Output of a DFT surrogate for known or invented materials (not simulated directly).

With ML-r2SCAN+rVV10, we obtain for hexagonal BiCs₂Na (P6₃/mmc, #194) a hole DOS effective mass of 5 m₀.
With ML-r2SCAN, we obtain for monoclinic Co₃Mg₂O₈ (C2/m, #12) a hole DOS effective mass of 6 m₀.
With ML-r2SCAN+rVV10, we obtain for tetragonal Br₄K₂Pt (P4/mmm, #123) a hole DOS effective mass of 8 m₀.
Calculations on LiAgTiTe3 (Cmce) with ML-r2SCAN yield a hole DOS effective mass of 0.9 m₀.